At the ML-r2SCAN+U level, VPdCrO₆ [C2/c] (at 300 K) shows an isochoric heat capacity per unit volume of 2.97 MJ/(m³ K).
According to ML-r2SCAN+rVV10, Ba3MnTe4 [P-4m2] (at 300 K) has an isochoric heat capacity per unit volume of 1.04 MJ/(m³ K).
At the ML-r2SCAN+U level, Zn3InBr3NO4 [P-1] (at 300 K) shows an isochoric heat capacity per unit volume of 1.71 MJ/(m³ K).
At the ML-DFT-r2SCAN level, Al₂TeO₆ [Pbcn] (at 300 K) shows an isochoric heat capacity per unit volume of 2.85 MJ/(m³ K).
At the ML-DFT-r2SCAN level, AgCa2F5 [Cmcm] (at 300 K) shows an isochoric heat capacity per unit volume of 2.28 MJ/(m³ K).
At the ML-DFT-r2SCAN level, GaBa₃Na₃P₄ [P6₃mc] (at 300 K) shows an isochoric heat capacity per unit volume of 1.40 MJ/(m³ K).
According to ML-DFT-r2SCAN, SrCsP [Pnma] (at 300 K) has an isochoric heat capacity per unit volume of 1.08 MJ/(m³ K).
According to ML-DFT-r2SCAN, Ag₂CaO₄ [Imm2] (at 300 K) has an isochoric heat capacity per unit volume of 2.51 MJ/(m³ K).
According to ML-r2SCAN+rVV10, GaZnSbTe [R3m] (at 300 K) has an isochoric heat capacity per unit volume of 1.40 MJ/(m³ K).
According to ML-DFT-r2SCAN, Cd₂CaO₃ [P3̄m1] (at 300 K) has an isochoric heat capacity per unit volume of 2.73 MJ/(m³ K).
At the ML-DFT-r2SCAN level, NbMg₂N₃ [F4̄3m] (at 300 K) shows an isochoric heat capacity per unit volume of 2.27 MJ/(m³ K).
According to ML-r2SCAN+rVV10, Tl₄InAgTe₈ [C2] (at 300 K) has an isochoric heat capacity per unit volume of 1.13 MJ/(m³ K).
According to ML-r2SCAN+rVV10, V₂Al₂S₅ [R3m] (at 300 K) has an isochoric heat capacity per unit volume of 1.89 MJ/(m³ K).
According to ML-r2SCAN+rVV10, Ba₂PbO₆H₆ [R3̄] (at 300 K) has an isochoric heat capacity per unit volume of 2.21 MJ/(m³ K).
According to ML-DFT-r2SCAN, InZn₂CuS₄ [I4̄2m] (at 300 K) has an isochoric heat capacity per unit volume of 1.85 MJ/(m³ K).
According to ML-r2SCAN+rVV10, ordered As₂IrSe₃.₅S₃.₅ [Pmmn] (at 300 K) has an isochoric heat capacity per unit volume of 1.52 MJ/(m³ K).
According to ML-r2SCAN+rVV10, RbDyS2 [R-3m] (at 300 K) has an isochoric heat capacity per unit volume of 1.44 MJ/(m³ K).
According to ML-DFT-r2SCAN, Ni₂CdO₄ [R3̄m] (at 300 K) has an isochoric heat capacity per unit volume of 2.93 MJ/(m³ K).
According to ML-r2SCAN+U, Cr₂As₂S₇ [C2/c] (at 300 K) has an isochoric heat capacity per unit volume of 1.66 MJ/(m³ K).
According to ML-r2SCAN+U, AgNaIrF6 [P-31c] (at 300 K) has an isochoric heat capacity per unit volume of 2.45 MJ/(m³ K).
At the ML-DFT-r2SCAN level, Mg4Ti2Nb2AlSb7Pt8 [Cc] (at 300 K) shows an isochoric heat capacity per unit volume of 1.92 MJ/(m³ K).
According to ML-r2SCAN+rVV10, AuKBr₄ [P1̄] (at 300 K) has an isochoric heat capacity per unit volume of 1.28 MJ/(m³ K).
At the ML-r2SCAN+rVV10 level, chalcopyrite MgGeSb₂ (at 300 K) shows an isochoric heat capacity per unit volume of 1.25 MJ/(m³ K).
At the ML-r2SCAN+U level, FeCrTaO₅ [R3̄m] (at 300 K) shows an isochoric heat capacity per unit volume of 2.73 MJ/(m³ K).
According to ML-DFT-r2SCAN, TaCa₂N₃ [P222] (at 300 K) has an isochoric heat capacity per unit volume of 2.02 MJ/(m³ K).
At the ML-DFT-r2SCAN level, Ti₃Zr₃As₂O₁₇ [Cmce] (at 300 K) shows an isochoric heat capacity per unit volume of 2.61 MJ/(m³ K).
According to ML-r2SCAN+rVV10, SSe₅ [C2] (at 300 K) has an isochoric heat capacity per unit volume of 1.47 MJ/(m³ K).
At the ML-r2SCAN+U level, CrCaSrF₇ [Pnma] (at 300 K) shows an isochoric heat capacity per unit volume of 2.52 MJ/(m³ K).
According to ML-DFT-r2SCAN, InTlP₂S₆ [P2₁] (at 300 K) has an isochoric heat capacity per unit volume of 1.49 MJ/(m³ K).
At the ML-DFT-r2SCAN level, ErBi2O4At [P4/mmm] (at 300 K) shows an isochoric heat capacity per unit volume of 1.94 MJ/(m³ K).
According to ML-DFT-r2SCAN, W₃TaNa₁₃N₁₃ [P1̄] (at 300 K) has an isochoric heat capacity per unit volume of 2.25 MJ/(m³ K).
According to ML-DFT-r2SCAN, InNiDy₃S₇ [P6₃] (at 300 K) has an isochoric heat capacity per unit volume of 1.80 MJ/(m³ K).